Task: estimate the ML-r²SCAN result for the (211) surface of Sr₆Sn₂NSe (space group #225).
Answer: work function 2.53 eV

Q: What does ML-r²SCAN give for ScCoPdBi (space group #216)?
A: The shear modulus is 36.0 GPa.